Surrogate-model predictions for known or invented materials (not calculations)

We ran ML-r²SCAN on orthorhombic Sc$_{2}$NiGa$_{3}$Cu$_{9}$Si (space group Pmmm, no. 47) and found that its electrical resistivity at 300 K is 19.0 μΩ cm. When SrHfIn2Au (space group P4/mmm) is calculated with ML-r²SCAN, the electrical resistivity at 300 K is 44.0 μΩ cm. We ran ML-r²SCAN on monoclinic MgNiPt$_{6}$ (space group Cm, no. 8) and found that its electrical resistivity at 300 K is 25.2 μΩ cm. When monoclinic In$_{4}$Ga$_{3}$Sn (space group Pc, no. 7) is calculated with ML-PBEsol, the electrical resistivity at 300 K is 26.0 μΩ cm.